Machine-learning estimates, not calculations

When Ta2Ni (101) [I4/mcm] on ScPt3 (100) [Pm-3m] is calculated with ML-estimated r2SCAN+rVV10, the work of interfacial separation is 5.1 J m-2. We ran ML-estimated r2SCAN+rVV10 on LuPd (111) [Pm-3m] on Ge (111) [Fd-3m] (remark: this method failed a lab check: work of separation) and found that its work of interfacial separation is 2.3 J m-2. When I41md NbAs(101) on P4/nmm LaOF(101) is calculated with ML-estimated r2SCAN+rVV10 (remark: this method failed a lab check: work of separation), the work of interfacial separation is 1 J m-2. We ran ML-estimated r2SCAN+rVV10 on Gd3BiO3 (20-1) [C2/m] on InSe (0001) [R3m] and found that its work of interfacial separation is 0.8 J m-2.